Formula & Space group & Case & Method & Antisite pair formation energy (nearby sites) [eV] \\
\hline
Na2HgGeTe4 & Pmn21 & Na and Hg on each other's sites, charge: 0 & ML-DFT (r2SCAN) & 0.40 \\